# Surrogate-model predictions for materials that may not exist (not first-principles results)

With ML-r²SCAN+rVV10, we obtain for Br6InTl2Y (R3) a hole mass of 1.67 m_0.

Calculations on CrH2As3O10·2H2O (P2/c) with ML-r²SCAN+U+rVV10 yield a hole mass of 13.8 m_0.

Calculations on Zn2Ge2As3P (C2) with ML-r²SCAN+rVV10 yield a hole mass of 0.308 m_0.

Calculations on Al2Au2OS3 (C2) with ML-HSE06 with spin-orbit coupling where it matters, averaged at 300 K, over all directions yield an avg. m_h* at the HSE06 level of 0.70 m_0.